Machine-learning estimates, not calculations

Q: What does estimated r2SCAN give for interstitial tungsten (Wᵢ) diffusion in rutile stannic oxide [P4₂/mnm] (4+ charge state)?
A: The migration barrier is 1.49 eV.

Task: estimate the ML-estimated HSE06 result for a vacant oxygen site adjacent to sodium at an interstitial site in m-hafnium dioxide (remark: shallow levels aren't counted).
Answer: transition level (3+/+) above Ev 3.44 eV

Q: What does estimated HSE06 give for fluorine incorporated on the oxygen sublattice adjacent to germanium incorporated on the magnesium sublattice in magnesia?
A: The Eb for (F_O–Ge_Mg)³⁺ formed from F_O⁺ + Ge_Mg²⁺ (energy cost of separating the pair) is -0.97 eV.

Q: What does estimated HSE06 give for niobium incorporated on the boron sublattice adjacent to scandium incorporated on the boron sublattice in h-boron nitride (remark: shallow levels aren't counted)?
A: The double acceptor level (-/2-) above Ev is 5.24 eV.

Task: estimate the ML-predicted HSE06 result for carbon incorporated on the aluminum sublattice adjacent to rhenium incorporated on the lanthanum sublattice in rhombohedral lanthanum aluminum oxide.
Answer: Eb for (C_Al–Re_La)⁴⁺ formed from C_Al⁺ + Re_La³⁺ (energy cost of separating the pair) 0.68 eV

Q: What does surrogate HSE06 give for arsenic incorporated on the zirconium sublattice adjacent to a zirconium interstitial in ordered Hf₀.₅Zr₀.₅O₂ [Pc] (an ordered alloy)?
A: The Eb for (As_Zr–Zrᵢ)³⁺ formed from As_Zr⁻ + Zrᵢ⁴⁺ (energy cost of separating the pair) is 2.22 eV.

Q: What does surrogate HSE06 give for gallium incorporated on the silicon sublattice adjacent to sulfur incorporated on the germanium sublattice in zinc blende Si₀.₅Ge₀.₅ [F4̄3m] (an ordered alloy) (remark: shallow levels aren't counted)?
A: The acceptor level (0/-) above Ev is 1.05 eV.

Task: estimate the estimated r2SCAN result for interstitial boron (Bᵢ) diffusion in rutile germanium oxide [P4₂/mnm] (1+ charge state).
Answer: migration barrier 1.5 eV